Rough figures, taken from calculations and perturbed at random

θ-Al2O3, Al-vacancy-assisted migration of Al-site Si, doubly negative
functional: approximate r2SCAN meta-GGA
migration barrier (along [0 1 0]): 3.2 eV

hexagonal BN, migration of the Al interstitial, triply positive
functional: approximate HSE06 hybrid DFT
migration barrier (within the (0 0 1) plane): 0.63 eV